| Crystal | Symmetry | Method | Result |
|---|---|---|---|
| monoclinic ordered CaIrIn0.5Al1.5 | Cm | ML-r2SCAN | Debye temperature 289 K |
| YPd3Ni2 | Cmmm | ML-r2SCAN | shear sound velocity 2.59 km s⁻¹ |
| NdSe2 (100) on top of NaHF2 (01-12) | - | ML-r2SCAN+rVV10 | interfacial dipole shift 1.26 eV |
| monoclinic Cu2YS3 | Cc | ML-r2SCAN | elastic stiffness C44 23.8 GPa |
| CsScS2 | R-3m | ML-r2SCAN shifted to the HSE06 gap | birefringence in the long-wavelength limit 0.086 |
| monoclinic Mg4GaNbO8(10-1) slab | P2_1/c | ML-r2SCAN | directionally averaged tensile surface stress 0.92 N/m |
| Sr3CaGa2 | P-62m | ML-r2SCAN | optical reflectivity R at 633 nm 57.0 % |
| Ca3Ni | Pnma | ML-r2SCAN | average acoustic velocity 2.54 km s⁻¹ |